Crystal  Symmetry  Theory  Unscreened plasma energy of free electrons [eV]
Ti<sub>13</sub>Ga<sub>2</sub>Ge<sub>4</sub>C<sub>3</sub>N<sub>6</sub>  I-4m2  ML-DFT-r2SCAN  3.25
VPd<sub>5</sub>Cu<sub>4</sub>  Pmma  ML-DFT-r2SCAN  3.23
Zr<sub>2</sub>Rh<sub>5</sub>Si  Pbam  ML-DFT-r2SCAN  2.75
Sr4Ba3Zn  Pmm2  ML-DFT-r2SCAN  1.60
CaZn<sub>3</sub>Ge<sub>2</sub>  C2/m  ML-DFT-r2SCAN  3.10
YTi<sub>4</sub>Rh<sub>5</sub>  P4/mmm  ML-DFT-r2SCAN  3.67
Mn<sub>2</sub>RhIr  I4/mmm  ML-DFT-r2SCAN  4.70
Hf<sub>4</sub>VIr<sub>2</sub>W  Fm-3m  ML-DFT-r2SCAN  3.62